Machine-learning estimates, not calculations

HfSiO4, W interstitial with charge +3, zircon-type; ML-r2SCAN; migration enthalpy 1 eV